1. Ag(110) contact to single-layer GaTe: ML-r²SCAN+rVV10 unrelaxed work of separation W_sep 0.6 J m-2